Learned estimates of DFT results for real and hypothetical materials (not simulated directly).

monoclinic AcO8P2Sr (space group C2/m) by ML-r²SCAN+U => elastic constant (C66) 21 GPa